Predictions of a model fitted to DFT:

crystal  space group  method  transverse acoustic velocity [km/s]
trigonal MgBe4O5  P3m1, trigonal  ML-DFT (r2SCAN)  6.2
rhombohedral YbTi2B6C  R-3m, rhombohedral  ML-DFT (r2SCAN)  5.6
ZrNi4As2  P42/mnm  ML-DFT (r2SCAN)  2.9
LaVO3  Pnma  ML-r2SCAN+U  3.6